Formula; Space group; Method; Estimated bandgap [eV]
Pd₂MnSb (palladium manganese antimonide); Fm3̄m; ML-r²SCAN; 0.00